Values estimated by a neural network for materials that may not exist (not first-principles results)

ML-DFT (r2SCAN) run on TaIr in Pmma, (100) surface finished: work function Φ = 4.67 eV
ML-r2SCAN+rVV10 run on MgF₂(100)/GeO₂(011̄1) [P3₂21] stack, lattice match 2 (remark: this method failed a lab check) finished: work of separation (WoS) = 0.97 J/m²
ML-r2SCAN+rVV10 run on amorphous Zr50Hf35Al15 oxynitride with 39% N (remark: a learned potential made the glass) finished: tensile modulus = 155 GPa
ML-r2SCAN+rVV10 run on La3ZrSb5 in P63/mcm, neutral La vacancy, La-rich finished: formation energy E_f = 4.52 eV
ML-hybrid DFT (HSE06) run on CuAl₄O₈H₃ in P6̄m2 finished: high-frequency dielectric constant = 3.30
ML-DFT (r2SCAN) run on non-crystalline Mo₆₂Co₂₃Te₁₅ (remark: a learned potential made the glass) finished: mass density = 9.39 g cm⁻³
ML-r2SCAN+U run on GeW₂O₇ in P2/c finished: effective mass (holes) = 1.98 m₀
ML-hybrid DFT (HSE06) run on MgCN₂ in R3̄m, S dopant on a N site (remark: further charges may be stable) finished: (+1/0) defect level above the top of the valence band = 2.83 eV